Ag3Au4Ga in Immm, (001) facet | ML-DFT (r2SCAN) | E_surf 0.88 J/m²
La3NiGaS7 in P6_3, (10-10) facet | ML-DFT (r2SCAN) | E_surf 0.69 J/m²